Estimates for ideal, clean interfaces

According to ML-r²SCAN+rVV10, the Pt3Sn(111)/LaScO3(001) interface (remark: this method failed a lab check: a work of adhesion's change between two substrates) has an interfacial work of separation of 1.3 J m-2.